A machine-learned model estimated all of the following values to approximate the stated functional; they are not calculations or measurements. Some random noise has been added.

For Ge containing a single C interstitial attached to a vacancy with one Zn on neighbouring lattice sites, the estimated HSE06 incremental binding energy (separate cluster and interstitial minus the combined complex, all neutral) is 4.70 eV.
The estimated r2SCAN dopant segregation energy (positive if the dopant prefers the semiconductor interior to every interface site) for PdCu (relaxed from COD 9008813) on Ge(001) with substitutional Be at the interface (remark: an idealized interface) is about 0.0 eV.
For the Ga(010)/WSi-ended W5Si3-type W5Si3(110) interface after the addition of 3.0e14 Zr atoms per square centimetre (remark: not checked against measurements), we find the estimated r2SCAN work of separation (relaxed separated slabs minus the joined interface, per unit area, with the impurity on its preferred side) to be about 3.0 J/m².
The estimated HSE06 value of the total binding energy (neutral cluster relative to all its separate neutral parts, positive if bound) for a cluster of one S and two Te substituted next to a vacancy in silicon is 8.0 eV.
For the Co-on-Ga substitution directly beside a single In vacancy in InGaZnO4 (P2/m), the binding energy (cost of moving the two defects far apart, all species neutral) at the estimated HSE06 level of theory is 0.56 eV.
The estimated HSE06 number for the neutral binding energy (referenced to the two isolated neutral defects, positive if pairing is favoured) of the nearest-neighbour pair of a single Al interstitial and substitutional As on the Si site in SiGe is 0.6 eV.
We consider a defect pair in GaAs with Hf at an interstitial site next to interstitial Hf, for which the estimated HSE06 pair dissociation energy (energy needed to split the neutral pair into isolated neutral defects) is about 0.90 eV.
For reference, the estimated r2SCAN+rVV10 relaxed work of separation for the Au(111)/TiO2-ended SrTiO3(001) (cubic perovskite structure) junction incorporating 12.1 atoms of Al per square nanometre (remark: this method failed a lab check: a work of adhesion's change between two substrates) is about 1.35 J/m².
Here the relaxed interfacial work of separation for paratellurite-type TeO2(101) covered first with B at an areal density of 7.0 nm^-2 and then with Pt(001) (remark: this method failed a lab check: a work of adhesion's change between two substrates) is given by estimated r2SCAN+rVV10 as about 1.48 J/m².
For one Ag atom in an interstitial position trapped by a dopant-vacancy complex of composition Be2V in germanium, the estimated HSE06 trap binding energy (last interstitial only, all species neutral, positive if trapped) is 3.5 eV.
For tetragonal zirconia-type HfO2(101) coated with TiN(001), with S at a dose of 4.5e14 cm^-2 at the boundary (remark: not checked against measurements), the work of separation expected from estimated r2SCAN is 0.14 J/m2.
